Approximate values from a learned model for known or invented materials.

Formula; Symmetry; Method; Result
Cs₂Na₁₂S₇; P-3, no. 147; ML-r²SCAN; high-frequency dielectric constant ε∞ 3.4
K₂TlAgBr₄; Cmcm, no. 63; ML-r²SCAN and r²SCAN+rVV10; high-frequency dielectric constant ε∞ 3.3
LiGaSi₂O₆ clinopyroxene; C2/c, no. 15; ML-HSE; high-frequency dielectric constant ε∞ 2.9
C₃H₁₀N₁₀O₂; P-1, no. 2; ML-r²SCAN; r2SCAN-calculated ε_inf 2.7
La₆Eu₅Bi₅O₂₄; P2₁/m, no. 11; ML-r²SCAN; high-frequency dielectric constant ε∞ 5.1
LiTlAg2TeRhF13; Pmma; ML-HSE; high-frequency dielectric constant ε∞ 2.8
Nd₂GeO₅; C2/c, no. 15; ML-HSE; high-frequency dielectric constant ε∞ 3.4
Ba2TlVO6; I4/mmm; ML-HSE06, on the structure from r²SCAN+U; high-frequency dielectric constant ε∞ 5.5
Ba2AgO2Cl; R-3m; ML-HSE; high-frequency dielectric constant ε∞ 3.3
C₁₅H₁₅N₃O₃S; P-1, no. 2; ML-r²SCAN+U; high-frequency dielectric constant ε∞ 3.0
Lu₆CdSnO₁₂; R3, no. 146; ML-r²SCAN; r2SCAN-calculated ε_inf 4.0
Pb₂SnSi₂O₇; C2/c, no. 15; ML-r²SCAN; r2SCAN-calculated ε_inf 4.1
SiAs₂S₅; P-1, no. 2; ML-r²SCAN; r2SCAN-calculated ε_inf 5.4
Ho2Sn2O7; Fd-3m; ML-r²SCAN; high-frequency dielectric constant ε∞ 4.0
Ca₅Mg₁₀Te₉S₆; C2, no. 5; ML-r²SCAN; high-frequency dielectric constant ε∞ 5.0
Ba₂CdP₂; Cmc2₁, no. 36; ML-r²SCAN; r2SCAN-calculated ε_inf 9